## CaGe2I6 [R-3m]
ML-r²SCAN+rVV10 results
hole density of states mass: 3.48 m_e

## Y2Ni2Au [Cmmm]
ML-r2SCAN meta-GGA results
lowest plasmon: 12.1 eV

## La2TiPd3As4 [P-4m2]
ML-r2SCAN meta-GGA results
elastic constant (C33): 156 GPa

## La4TiThSe2 [P2/m]
ML-r2SCAN meta-GGA results
width of hyperbolic range: 0.000 eV

## Ba2Ta2Mn4O11 [Cmmm]
ML-r²SCAN+U shifted to the HSE06 gap results
onset of direct absorption at 10 per μm: 4.68 eV

## C9H11ClN2O [C2/m]
ML-r²SCAN + spin-orbit coupling results
conduction spin splitting: 0.0 meV

## LiCdIn2(PO4)3 [C2/c]
ML-r2SCAN meta-GGA results
r2SCAN gap without the coupling: 3.98 eV

## Sr9Ca3La4Fe8O30 [P1]
ML-r2SCAN meta-GGA results
mean field temperature: 742 K

## Sr3InNiSn2 [Imm2]
ML-r2SCAN meta-GGA results
absorption of a small sphere in water (400 to 700 nm): 18.9 μm²/μm³

## GaMgIn3 [I-4m2]
ML-r2SCAN meta-GGA results
resistivity times mean free path along worst axis: 11.5 ×10⁻¹⁶ Ω m²

## Ca3Sc2TeO9 [P21]
ML-r²SCAN shifted to the HSE06 gap results
birefringence at long wavelengths: 0.0149

## Sr(OH)Br [P63mc]
ML-r²SCAN+rVV10 results
electron mass (in the ab plane): 0.36 m_e

## Mg3NF3 [Pm-3m]
ML-r²SCAN shifted to the HSE06 gap results
onset of direct absorption at 10 per μm: 6.33 eV

## Nb2Ag3Au2 [C2/m]
ML-r2SCAN meta-GGA results
interband ε2 (1 eV): 41.7

## Ti6Nb2Ca [P-3m1]
ML-r2SCAN meta-GGA results
permittivity at 633 nm (ε2): 19.2

## cubic SnTe(100)/cubic Cs2SnCl6(100) heterostructure
ML-r²SCAN+rVV10 with HSE06 band edges results
conduction offset (film less substrate): -0.61 eV